Learned estimates of DFT results for known or invented materials (not first-principles results).

With ML-r2SCAN meta-GGA, we obtain for RhPt₆Ru₂Pd₃Al₁₂ (R3, No. 146) (remark: probably metallic, and in good metals electrons carry most of the heat) a minimum lattice thermal conductivity of 1.0 W/(m K). With ML-r2SCAN meta-GGA, we obtain for Cs₂ZnN₂O₆Cl₂ (I4₁/amd, No. 141) an ionic permittivity of 3.4. With ML-r2SCAN meta-GGA, we obtain for Ac₄Ge₃ (I4̄3d, No. 220) a states at the Fermi level of 0.019 per eV per atom. Calculations on the (0 1 0) face of Y₂Ca₂O₅ (C2/m, No. 12) (from the bulk band edges) with ML-r2SCAN meta-GGA yield an electron affinity of 0.3 eV. With ML-HSE06 hybrid DFT, we obtain for a Rh substitutional on Ta in TaHfBiO₆ (P3̄1c, No. 163) (remark: further charges may be stable) a transition level below conduction band (0/-1) of 3.1 eV. With ML-r2SCAN meta-GGA, we obtain for Mn9Ag2Au (R3) a mean interband ε2 from 800 to 2500 nm of 35. With ML-r2SCAN+SOC, we obtain for AuCa₃LiO₆ (R3̄c, No. 167) a valence spin splitting coefficient α of 0.000 eV Å. Calculations on Ir₂Na₆RbIO₁₂ (Cm, No. 8) with ML-r2SCAN shifted to the HSE06 gap yield an onset of direct absorption at 1 per μm of 1.8 eV. Calculations on Tl₉Al₄Rb₃O₁₂ (P2/m, No. 10) with ML-r2SCAN meta-GGA yield an elastic constant (C13) of 19 GPa. Calculations on magnesium metaphosphate (Pnc2, No. 30) with ML-r2SCAN shifted to the HSE06 gap yield an onset of direct absorption at 1 per μm of 8.4 eV. Calculations on Bi₂Ba (P6/mmm, No. 191) with ML-r2SCAN meta-GGA (remark: probably metallic, and in good metals electrons carry most of the heat) yield a minimum lattice thermal conductivity of 0.25 W/(m K). With ML-r2SCAN meta-GGA, we obtain for a neutral vacant Ag site in Al₂Pd₄AgCa (P6̄m2, No. 187) (Ag-rich) a unrelaxed formation energy of 1.1 eV. Calculations on S₄I₂O₁₅ (P1, No. 1) with ML-r2SCAN shifted to the HSE06 gap yield a direct absorption at 589 nm of 0 per μm. Calculations on PbWO₄(101) with a Ba(110) overlayer with ML-r2SCAN+rVV10 (remark: this method failed a lab check) yield a work of adhesion (at most twice the metal's surface energy) of 0.7 J/m². Calculations on Fe₂PtSi₆ (P6̄2m, No. 189) with ML-r2SCAN meta-GGA yield an elastic constant (C12) of 142 GPa. Calculations on SnCo₂InNd₆Te₁₄ (P2₁, No. 4) with ML-r2SCAN meta-GGA yield a hydrostatic bulk modulus of 46 GPa.